At the ML-DFT-r2SCAN level, amorphous Fe62B15W23 (remark: a learned potential made the glass) shows a material density of 11.0 g/cm³.
According to ML-r2SCAN+rVV10, Li3TaTe4 [P-43m] (remark: without LO-TO splitting) has an ω_max(Γ) of 338 1/cm.
According to ML-DFT-r2SCAN, the (130) surface plane of NdRu2GeC [Cmcm, no. 63] has a vacuum work function of 3.9 eV.
At the ML-DFT-r2SCAN level, Fe6Si2N [I4/mmm] shows a predicted E_g of 0.0 eV.
According to ML-DFT-r2SCAN, TlPd9Bi2 [P4/mmm] has a formation energy of -0.2 eV per atom.
At the ML model of the study of a defect (r2SCAN, against HSE06's band edges) level, an interstitial H atom in scheelite-type erbium orthovanadate (remark: further charges may be stable) shows a defect formation energy at mid-gap under the most favorable growth conditions of 0.4 eV.
At the ML-DFT-r2SCAN level, Cs2BiNbO6 [R3] shows a bulk modulus K of 48 GPa.
At the ML-DFT-r2SCAN level, VNi6Si [P4/mmm, no. 123] shows a Drude plasma frequency of 2.5 eV.
According to ML-DFT-r2SCAN, Mg8Hg3GeS12 [P1, no. 1] (remark: without LO-TO splitting) has an ω_max(Γ) of 371 1/cm.
At the ML-DFT-r2SCAN level, HfNb3C2As2 [P3m1, no. 156] shows a formation energy of -0.9 eV per atom.
According to ML-r2SCAN+rVV10, the (10-1) surface plane of Sb3PSe6 [P21/m, no. 11] (from the bulk band edges) has a valence band maximum below the vacuum level of 4.9 eV.
At the ML-DFT-r2SCAN level, a dilute Mo impurity in W (tungsten) [Pm-3n, no. 223] shows a solution enthalpy referenced to the pure solute element of 0.0 eV.
According to ML-HSE06 + SOC, the GaAs–ZnCdSe (Zn content 81.25%) heterointerface, coherently strained to (110)-oriented GaAs (remark: this method failed a lab check) has a ΔE_v (GaAs relative to Zn0.8125Cd0.1875Se) of 0.8 eV.
According to ML-DFT-r2SCAN, the Pd–Y antisite pair in Y16Ni3Pd4Pt9 [P2, no. 3] (charge: 0) has a formation energy of a close antisite pair of 2.2 eV.
At the ML-r2SCAN and r2SCAN+rVV10 level, KBiAs2S6 [P-1, no. 2] shows a static ε_r of 20.
According to ML-r2SCAN with HSE06 band edges, the IrSi/3C-SiC(100) interface (remark: this method failed a lab check) has a Schottky barrier Φ_n of 0.6 eV.
According to ML-r2SCAN+rVV10, the (01-12) surface plane of Al3PS3 [R3m, no. 160] has a specific surface energy of 0.8 J/m².
At the ML-HSEsol level, Cs7CuTe3IrPb8 [Cm] shows a predicted E_g of 0.9 eV.
At the ML-DFT-HSE06 level, RbCdCl3 (rubidium cadmium chloride) [C2/m, no. 12] shows a predicted E_g of 5.0 eV.
According to ML-DFT-r2SCAN, the a-Al2O3/Al3Sr interface (remark: a learned potential made the glass; this method failed a lab check) has an effective gate work function φ_m,eff of 3.4 eV.
At the ML-DFT-r2SCAN level, the (100) surface of BeCN2 [Pca21] shows a specific surface energy of 0.7 J/m².
At the ML-r2SCAN+rVV10 level, C26H20N2O8 [P21, no. 4] shows a conduction-band effective mass of 8 mₑ.
At the ML-DFT-HSE06 level, the (11-21) surface plane of Hf3MgMn2O10 [P63/mmc, no. 194] (from the bulk band edges) shows a valence band maximum below the vacuum level of 6.9 eV.
At the ML-r2SCAN+rVV10 level, the neutral I vacancy in Ba2ScI3 [P21/m, no. 11] (iodine chemical potential at its upper limit) shows a defect formation enthalpy ΔH_f of 3.5 eV.
According to ML-DFT-r2SCAN, BeSn2Si2S7 [P-421m] (remark: without LO-TO splitting) has an ω_max(Γ) of 631 1/cm.
According to ML-DFT-r2SCAN, Rb3Ba12Ca2Ta3Rh2O27 [Immm, no. 71] (remark: without LO-TO splitting) has an ω_max(Γ) of 774 1/cm.
According to an ML model of a learned potential, amorphous Sc18Si13.8Sr10O45.4N12.8 has a mass density ρ_m of 3.6 g/cm³.
According to ML-r2SCAN+rVV10, Sr4CaSe5 [I4/mmm, no. 139] has a m_h* of 0.8 mₑ.
According to ML-DFT-r2SCAN, the (110) surface plane of NbWCo2 [C2/m, no. 12] has a vacuum work function of 4.3 eV.
According to ML-DFT-r2SCAN, the (211) surface of S [Fm-3m] has a specific surface energy of 0.1 J/m².
According to ML-DFT-r2SCAN, the (100) surface plane of PdAuTe4 [C2/m, no. 12] has a specific surface energy of 0.3 J/m².
At the ML-r2SCAN with HSE06 band edges level, the Au2Ga/GaN(000-1) interface (remark: this method failed a lab check) shows a Schottky barrier Φ_n of 1.3 eV.